Rough figures, taken from calculations and perturbed at random.

Evaluating the lowest energy found relative to the nearest pair (charge +1, 4.5 Å apart) for the (S_N–As_N) defect complex in wurtzite GaN (P6_3mc) with approximate DFT-r2SCAN gives about -0.10 eV.
Within the approximate DFT-r2SCAN approximation, the lowest energy found relative to the nearest pair (charge -3, 4.2 Å apart) for C on O's site next to Y on Hf's site in HfZrO4 (Pc, an ordered alloy) takes the value -0.43 eV.
Approximate DFT-r2SCAN | the (Zr_In–F_O) defect complex in cubic In2O3 | lowest energy found relative to the nearest pair (charge +2, 4.3 Å apart) | -0.33 eV
When the (Sn_Hf–N_O) defect complex in baddeleyite-type HfO2 is treated with approximate DFT-r2SCAN, the lowest energy found relative to the nearest pair (charge -1, 4.92 Å apart) is about 0.43 eV.
If you need the lowest energy found relative to the nearest pair (charge 0, 4.71 Å apart) for the (Sb_Ge–B_Ge) defect complex in α-Ge, approximate DFT-r2SCAN gives 0.3 eV.
We report the approximate DFT-r2SCAN lowest energy found relative to the nearest pair (charge -1, 3.23 Å apart) for Cd on Ga's site next to P on N's site in wurtzite GaN (P63mc) (remark: Cd_Ga–P_N can rearrange into a lower defect) as -0.46 eV.
Note that the approximate DFT-r2SCAN lowest energy found relative to the nearest pair (charge +2, 4.34 Å apart) for the (Si_Ga–Si_Ga) defect complex in monoclinic Ga2O3 is about 0.05 eV.
For a system consisting of B on Si's site next to B on Si's site in diamond cubic Si (Fd-3m), the approximate DFT-r2SCAN lowest energy found relative to the nearest pair (charge -2, 5.45 Å apart) is about -0.94 eV.
With approximate DFT-r2SCAN, the lowest energy found relative to the nearest pair (charge +2, 3.64 Å apart) for the (Ti_Al–O_N) defect complex in 2H-AlN is -0.34 eV.
According to approximate DFT-r2SCAN, the lowest energy found relative to the nearest pair (charge +3, 4.54 Å apart) for the (Vac_N–Al_Ga) defect complex in wurtzite GaN (P6_3mc) equals about 0.0 eV.
Within approximate DFT-r2SCAN, the lowest energy found relative to the nearest pair (charge 0, 3.23 Å apart) for the (Sc_Ga–P_N) defect complex in wurtzite GaN (P6_3mc) comes to about -0.50 eV.
For the lowest energy found relative to the nearest pair (charge -2, 4.85 Å apart) for the (Vac_In–Ga_Zn) defect complex in monoclinic ZnGaInO4 (P2/m, atomically ordered alloy) (remark: Ga_Zn–v_In can rearrange into a lower defect), the approximate DFT-r2SCAN value is about 0.12 eV.
Approximate DFT-r2SCAN puts the lowest energy found relative to the nearest pair (charge -1, 4.56 Å apart) for the (Nb_Zr–Mg_Zr) defect complex in monoclinic ZrO2 (P2_1/c) at 0.40 eV.
Approximate DFT-r2SCAN puts the lowest energy found relative to the nearest pair (charge +2, 4.74 Å apart) for the (Ta_Hf–F_O) defect complex in monoclinic ordered Hf0.5Zr0.5O2 (Pc, atomically ordered alloy) at -0.17 eV.
Q: What is the approximate DFT-r2SCAN lowest energy found relative to the nearest pair (charge -2, 3.89 Å apart) for the (Mg_Si–C_Si) defect complex in β-Si3N4 (P6_3/m)? A: 0.54 eV.
Approximate DFT-r2SCAN lowest energy found relative to the nearest pair (charge -2, 4.94 Å apart) for the (Na_Sn–Na_Sn) defect complex in romarchite (SnO): about 0.04 eV.
The approximate DFT-r2SCAN functional places the lowest energy found relative to the nearest pair (charge -1, 4.4 Å apart) for the (N_O–Hf_Zr) defect complex in m-ZrO2 at about 0.0 eV.
The approximate DFT-r2SCAN lowest energy found relative to the nearest pair (charge +3, 3.99 Å apart) for the (Vac_O–F_O) defect complex in cubic Sc2O3 (Ia-3) is 0.22 eV.
